* barium dititanate in Pnma, Fe replacing Ti, in the growth regime where the defect forms most readily: ML-r2SCAN with HSE06 band edges (remark: further charges may be stable) formation energy for E_F in the middle of the band gap 0.91 eV
* hafnium molybdate in C2/c, F replacing O, in the growth regime where the defect forms most readily: ML-r2SCAN with HSE06 band edges (remark: further charges may be stable) formation energy for E_F in the middle of the band gap -0.22 eV